amorphous Sb oxynitride with 60% N / ML-r2SCAN with HSE06's shift (remark: a learned potential made the glass; this method failed a lab check) / refractive index n at λ = 633 nm 2.456